Estimates for ideal, clean interfaces

Task: estimate the ML-predicted r²SCAN+rVV10 result for fcc Au (100) deposited on B2 VTc (111).
Answer: work of separation (WoS) 3.5 J/m²